Machine-learning estimates, not calculations

At the ML-predicted r²SCAN+rVV10 level, nickel disilicide (110) [Fm-3m]/chromia(10-11) [R-3c] (remark: this method failed a lab check: work of separation) shows a work of separation (WoS) of 1.58 J m-2. At the ML-predicted r²SCAN+rVV10 level, hafnium(10-11) [P6$_3$/mmc]/aluminum niobate (20-1) [C2/m] (remark: this method failed a lab check: work of separation) shows a work of separation (WoS) of 1.61 J m-2. According to ML-predicted r²SCAN+rVV10, NdHg(110) [Pm-3m]/sodium selenide (111) [Fm-3m] (remark: this method failed a lab check: work of separation) has a work of separation (WoS) of 0.51 J m-2. At the ML-predicted r²SCAN+rVV10 level, copper(110) [Fm-3m]/KAs(001) [P2$_1$2$_1$2$_1$] (remark: this method failed a lab check: work of separation) shows a work of separation (WoS) of 0.92 J m-2. According to ML-predicted r²SCAN+rVV10, SrPd$_5$(0001) [P6/mmm]/aluminum(100) [Fm-3m] has a work of separation (WoS) of 4.69 J m-2. At the ML-predicted r²SCAN+rVV10 level, CoPt(001) [P4/mmm]/Ta$_2$GaC(0001) [P6$_3$/mmc] shows a work of separation (WoS) of 6.04 J m-2. According to ML-predicted r²SCAN+rVV10, silica(110) [I-42d]/cadmium uranate (010) [Cmmm] has a work of separation (WoS) of 1.93 J m-2. At the ML-predicted r²SCAN+rVV10 level, tantalum hemicarbide (01-11) [P-3m1]/vanadium pentoxide (001) [P2$_1$/m] (remark: this method failed a lab check: work of separation) shows a work of separation (WoS) of 2.92 J m-2.